Si1−xGex (x = 0.71875)/Ge heterojunction, coherently strained to (001)-oriented Si0.75Ge0.25 | ML-HSE06+SOC (remark: this method failed a lab check) | barrier height for electrons going from Si0.28125Ge0.71875 to Ge 0.12 eV
Li3Co2F7 (C2, monoclinic), (100) facet, from the bulk band edges | ML-r2SCAN+U | ionization potential 6.04 eV
Fe3Co2Ge (P-62m, hexagonal), (10-10) facet | ML-DFT-r2SCAN | E_vac − EF 4.58 eV
Ga2HfF6 (P-3m1, trigonal) | ML-DFT-r2SCAN | effective mass of a hole (m*h) 0.66 m0
Ta2Nb3Al5GeO18 (P-1), Cl on O's site, in the growth that favours it most | ML-r2SCAN with HSE06 band edges (remark: further charges may be stable) | midgap formation energy 2.36 eV
Ge3N4 (P31m, trigonal), P atom occupying a Ge lattice site | an ML model of the study of a defect (r2SCAN, against HSE06's band edges, with one trapped carrier's self-interaction removed) (remark: further charges may be stable) | defect formation energy at mid-gap under the most favorable growth conditions -0.02 eV
Y2GeTe (I4_1/amd, tetragonal) | ML-DFT-r2SCAN | enthalpy of formation -1.40 eV atom⁻¹
TlNpVO6 (C2) | ML-r2SCAN and r2SCAN+rVV10 | low-frequency dielectric constant 18.2
RbSbO3 (P-31c), (0001) surface | ML-DFT-r2SCAN | ionization potential 3.86 eV
Zr (P6_3/mmc, hexagonal), single titanium impurity atom | ML-DFT-r2SCAN | solution enthalpy referenced to the pure solute element 0.26 eV
La2Nb6Si2Ge3C4 (Cmcm, orthorhombic) | ML-DFT-HSE06 | predicted energy gap 0.00 eV
Hf2TaC6 (R-3m, rhombohedral) | ML-DFT-r2SCAN | enthalpy of formation -0.36 eV atom⁻¹
Ag5Te2PH14F6 (P1) | ML-DFT-r2SCAN | CBM effective mass 0.54 m0
C12H18 (P-1), H and C on each other's sites, charge: 0 | ML-DFT-r2SCAN | ΔE for site exchange of a nearby atom pair 1.24 eV
film of Re (0001) on Sc2O3 (110) (bixbyite type) | ML-r2SCAN+rVV10 with HSE06 band edges | n-type Schottky barrier 2.08 eV
MnAl2SiAs3 (P2_1/c, monoclinic) | ML-HSEsol | enthalpy of formation -0.33 eV atom⁻¹